Os<sub>2</sub>ScAs in No. 225 by ML-DFT-r2SCAN → intrinsic resistivity at 300 K 32.2 μΩ-cm
cubic La<sub>2</sub>Zr<sub>2</sub>O<sub>7</sub>(110) on a cubic C(110) substrate by ML-r2SCAN+rVV10 with HSE06 band edges → hole barrier from La<sub>2</sub>Zr<sub>2</sub>O<sub>7</sub> into C -1.25 eV
Al3Au5Si2 in P4/mbm, (111) surface by ML-DFT-r2SCAN → specific surface energy 0.77 J/m²
junction between KNbO<sub>3</sub> and SrZrO<sub>3</sub>, pseudomorphic on SrTiO<sub>3</sub>(001) by an ML model of a dielectric-dependent hybrid + spin-orbit coupling (remark: this method failed a lab check) → hole barrier from KNbO<sub>3</sub> into SrZrO<sub>3</sub> 0.34 eV
SiSbSe glass (atomic ratio Si:Sb:Se = 9:7:84) by ML-r2SCAN+rVV10 (remark: a learned potential made the glass) → density 4.16 g/cc
YLu4Sc3O12 in Pnma, at 300 K by ML-DFT-r2SCAN → lattice contribution to thermal conductivity in the isotopically pure limit 2.12 W m-1 K-1
Al–B–Ti–O glass (16.6 at.% Al, 15.1 at.% B, 6.9 at.% Ti and 61.4 at.% O) by ML-r2SCAN with HSE06's shift (remark: a learned potential made the glass; this method failed a lab check) → estimated E<sub>Tauc</sub> 4.33 eV
Be<sub>4</sub>Ge<sub>7</sub>As<sub>6</sub> in No. 194 by ML-DFT-r2SCAN → incompressibility 73 GPa
Ca<sub>6</sub>CoC<sub>2</sub>N<sub>7</sub> in No. 18 by ML-DFT-r2SCAN → conduction-band effective mass 1.17 m0
NdAl3N4 in Cm, no. 8, (10-1)-oriented surface by ML-DFT-r2SCAN → specific surface energy 1.17 J/m²
Li6NBr3 in Ibca, Pm on Li's site by ML-r2SCAN with HSE06 band edges (remark: further charges may be stable; 4f levels left out) → donor level (+/0) above E<sub>v</sub> 3.01 eV
MoSc<sub>6</sub>O<sub>12</sub> in No. 148, neutral Sc vacancy defect (VSc), Sc-rich limit by ML-DFT-r2SCAN → defect formation energy 12.89 eV
CaSrTeS in No. 160, temp. 300 K by ML-r2SCAN+rVV10 → lattice contribution to thermal conductivity in the isotopically pure limit 4.9 W m-1 K-1
a-HfSiO<sub>4</sub>–crystalline WN interface by ML-DFT-r2SCAN (remark: a learned potential made the glass; this method failed a lab check) → Φ<sub>m</sub>,eff 4.51 eV
crystalline Ta3YN4 on amorphous ZrO2 with 7 O/nm² between them by ML-DFT-r2SCAN (remark: a learned potential made the glass) → unrelaxed work of adhesion 4.35 J/m²
Y<sub>4</sub>CaTe<sub>5</sub> in No. 87, (301) slab by ML-r2SCAN+rVV10 → work function Φ 2.91 eV
MnGaBe<sub>2</sub>SiN<sub>5</sub> in No. 21 by ML-DFT-r2SCAN → shear modulus μ 133 GPa
Cr<sub>2</sub>Ta in No. 71, (101) slab by ML-DFT-r2SCAN → H adsorption energy (r2SCAN) -1.11 eV
a-Al<sub>0.7</sub>P<sub>0.3</sub>O<sub>1.8</sub> on top of Si by ML-r2SCAN with hybrid band edges (remark: a learned potential made the glass; this method failed a lab check) → conduction-edge offset (Al<sub>0.7</sub>P<sub>0.3</sub>O<sub>1.8</sub> relative to Si) 2.41 eV
Ba3AsP in Pnma by ML-DFT-HSE06 → high-frequency dielectric constant ε<sub>∞</sub> 7.29
Ti<sub>2</sub>Ta<sub>3</sub>Mg<sub>8</sub>N<sub>10</sub> in No. 14, (001) slab by ML-DFT-r2SCAN → work function Φ 3.45 eV
IrHf<sub>8</sub> in No. 148, (12-32) slab by ML-r2SCAN+rVV10 → work function Φ 3.72 eV
As4N in R-3m, neutral As vacancy, As-rich by ML-DFT-r2SCAN → defect formation energy 0.29 eV
PbMgB<sub>2</sub>O<sub>6</sub> in No. 13 by ML-DFT-HSE06 → estimated energy band gap 3.00 eV
Li3GaC2 in P63/mmc, Li migration by the vacancy mechanism, path: the easiest by ML-r2SCAN on a learned potential's paths → migration energy ΔE<sub>m</sub> 0.37 eV
Sn<sub>2</sub>Fe<sub>2</sub>Y<sub>2</sub>C in No. 12 by ML-DFT-r2SCAN → intrinsic resistivity at 300 K 72 μΩ-cm
GeAsTe glass (atomic ratio Ge:As:Te = 5:18:77) by ML-r2SCAN+D3 (remark: a learned potential made the glass) → E<sub>form</sub> 0.12 eV atom⁻¹
ZnAl3HfN5 in R3m by ML-DFT-r2SCAN → electronic dielectric permittivity ε<sub>el</sub> (r2SCAN meta-GGA) 5.62
Ca<sub>15</sub>Ge<sub>9</sub>O<sub>32</sub> in No. 1 by ML-DFT-r2SCAN → shear modulus μ 43.6 GPa
tetragonal GeO<sub>2</sub>(100) on a rhombohedral MoS<sub>2</sub>(0001) substrate by ML-r2SCAN+rVV10 with HSE06 band edges → hole barrier from GeO<sub>2</sub> into MoS<sub>2</sub> -3.55 eV
CoBe<sub>2</sub>O<sub>4</sub> in No. 139, (101) slab by ML-DFT-r2SCAN → work function Φ 6.41 eV
largely disordered LuNi on amorphous ZrO2 by ML-DFT-r2SCAN (remark: a learned potential made the glass) → unrelaxed work of adhesion 4.67 J/m²